interface of ZnₓMg₁₋ₓSe (x = 0.4375) with InₓGa₁₋ₓP (x = 0.9375), coherently strained to (110)-oriented InP / ML-HSE06 + SOC (remark: this method failed a lab check) / electron barrier from the first layer into the second -0.50 eV
interface of AlₓGa₁₋ₓP (x = 0.3125) with AlAs₁₋ₓPₓ (x = 0.125), coherently strained to (110)-oriented GaP / ML-HSE06 + SOC (remark: this method failed a lab check) / electron barrier from the first layer into the second -0.49 eV
interface of Ge₁₋ₓSnₓ (x = 0.03125) with Ge, coherently strained to (001)-oriented GaAs / ML-HSE06 + SOC (remark: this method failed a lab check) / electron barrier from the first layer into the second 0.05 eV
interface of ZnₓCd₁₋ₓSe (x = 0.3125) with InₓAl₁₋ₓAs (x = 0.8125), coherently strained to (001)-oriented In₀.₂₅Al₀.₇₅As / ML-HSE06 + SOC (remark: this method failed a lab check) / electron barrier from the first layer into the second 0.05 eV
In0.5Al0.1875Ga0.3125As/Al0.3125Ga0.6875As on GaAs(001) / ML-HSE06 + SOC (remark: this method failed a lab check) / electron barrier from the first layer into the second 0.45 eV
interface of InₓAl₁₋ₓP (x = 0.6875) with In₀.₆₂₅Al₀.₃₇₅As₀.₈₁₂₅P₀.₁₈₇₅, coherently strained to (001)-oriented InP / ML-HSE06 + SOC (remark: this method failed a lab check) / electron barrier from the first layer into the second -0.29 eV
GaAs0.8125P0.1875/InAs0.375P0.625 on GaAs(001) / ML-HSE06 + SOC (remark: this method failed a lab check) / electron barrier from the first layer into the second -0.41 eV
interface of Hg₀.₅Cd₀.₅S₀.₆₂₅Se₀.₃₇₅ with In₀.₂₅Al₀.₇₅As₀.₃₇₅P₀.₆₂₅, coherently strained to (001)-oriented InP / ML-HSE06 + SOC (remark: this method failed a lab check) / electron barrier from the first layer into the second 1.08 eV
interface of HgₓMg₁₋ₓSe (x = 0.4375) with MgS₁₋ₓTeₓ (x = 0.6875), coherently strained to (001)-oriented InP / ML-HSE06 + SOC (remark: this method failed a lab check) / electron barrier from the first layer into the second 1.40 eV
interface of InₓGa₁₋ₓAs (x = 0.5625) with In₀.₈₁₂₅Ga₀.₁₈₇₅As₀.₃₁₂₅P₀.₆₈₇₅, coherently strained to (001)-oriented InP / ML-HSE06 + SOC (remark: this method failed a lab check) / electron barrier from the first layer into the second 0.22 eV
interface of HgₓZn₁₋ₓSe (x = 0.5) with Hg₀.₁₂₅Zn₀.₆₈₇₅Cd₀.₁₈₇₅Se, coherently strained to (001)-oriented InP / ML-HSE06 + SOC (remark: this method failed a lab check) / electron barrier from the first layer into the second 0.59 eV
interface of Si₁₋ₓGeₓ (x = 0.6875) with InₓGa₁₋ₓP (x = 0.5), coherently strained to (001)-oriented Si₀.₃₇₅Ge₀.₆₂₅ / ML-HSE06 + SOC (remark: this method failed a lab check) / electron barrier from the first layer into the second 0.17 eV